| Compound | Theory | Free energy of grain boundary segregation [eV] |
|---|---|---|
| Pd(V) alloy at 600 K | ML-r²SCAN | -0.09 |
| Al(Re) alloy at 750 K | ML-r²SCAN | -0.29 |